Output of a DFT surrogate for known or invented materials (not simulated directly).

formula & space group & theory & ΔE$_{f}$ [eV per atom] \\
\hline
LiNbO3 & R-3 & ML-r2SCANh & -2.79 \\
MgCu7Sn2SbRu & P-4m2 & ML-r²SCAN & 0.00 \\
NbRh$_{2}$Au$_{2}$ & C2/m, no. 12 & ML-r²SCAN & -0.27 \\
FeSc2RuO6 & R-3 & ML-r2SCAN+rVV10 & -2.56 \\
LiPt$_{6}$Sn & Fm$\bar{3}$m, no. 225 & ML-r²SCAN & -0.41 \\
Cu4Ag3PtAu24 & Fm-3m & ML-GGA-PBEsol & -0.02 \\
Hf$_{2}$CdAg$_{4}$O$_{7}$ & Pnma, no. 62 & ML-r²SCAN & -1.82 \\
Ni$_{2}$Fe$_{3}$Sn & R$\bar{3}$m, no. 166 & ML-r²SCAN & 0.03 \\
orthorhombic LiSr2UTe5 & Cmc21 & ML-r2SCAN+rVV10 & -1.40 \\
Be2Ga2SnO7 & Cmc21 & ML-HSE & -2.13 \\
Ba$_{3}$RhGa$_{3}$As$_{2}$ & P$\bar{6}$2m, no. 189 & ML-r²SCAN & -0.77 \\
Nb$_{3}$WTe$_{2}$S$_{6}$ & Imm2, no. 44 & ML-r²SCAN & -0.96 \\
Ba$_{24}$Ca$_{7}$NiO$_{32}$ & R3m, no. 160 & ML-PBE0 & -2.57 \\
YAuZn$_{4}$ & Immm, no. 71 & ML-r²SCAN & -0.39 \\
Sn$_{2}$TaO$_{6}$ & Cmmm, no. 65 & ML-r2SCAN+rVV10 & -2.28 \\
Y$_{2}$Mn$_{2}$O$_{5}$ & Pnma, no. 62 & ML-r2SCAN+U & -3.03 \\